amorphous S51W27Hf22 oxide by ML-r²SCAN+rVV10 (remark: a learned potential made the glass) => density ρ 4.63 g/cc